Compound & Space group & Case & Method & Remark & Transition level above valence band (0/-1) [eV] \\
\hline
AmLa$_{6}$O$_{12}$ & R$\bar{3}$ & nitrogen-on-oxygen substitution & ML-DD-RSH-CAM & further charges may be stable & 2.67 \\